Rough figures, taken from calculations and perturbed at random.

Property: conduction band offset E_c(TiNb3O6) − E_c(GaP); system: R-3 TiNb3O6(10-11) on F-43m GaP(110); approximate r2SCAN+rVV10 with HSE06 band edges value: about -0.9 eV.
Note that the approximate DFT-r2SCAN segregation energy from bulk Si0.5Ge0.5 for interfacial Br_i in Si0.5Ge0.5/Si(111) (0.65×10¹⁴ per cm²) (remark: another sort of site lies lower; the alloy is an ordered stand-in) is about 0.02 eV.
For the acceptor ionization energy (-1/0) of substitutional Mo on the W site complexed with substitutional P on the Se site (Mo_W–P_Se) in 2H-WSe2, approximate DFT-r2SCAN yields 0.5 eV.
For V_Al-mediated Sc_Al diffusion in corundum Al2O3 (q=-3), the highest solute-jump saddle-point energy E_sp at the approximate DFT-r2SCAN level of theory is 2.10 eV.
Q: What is the approximate DFT-HSE06 pairing energy (neutral pair from neutral constituents, energy cost of separating the pair) for substitutional Ca on the Ga site complexed with substitutional Hf on the Ga site (Ca_Ga–Hf_Ga) in monoclinic Ga2O3? A: about 3.98 eV.
Within the approximate r2SCAN+rVV10 with HSE06 band edges approximation, the barrier height Φ_Bp for single-layer InSe on a Ti3C2Cl2 electrode (remark: this method failed a lab check: a barrier's change between two contacts, against spectra) takes the value 1.83 eV.
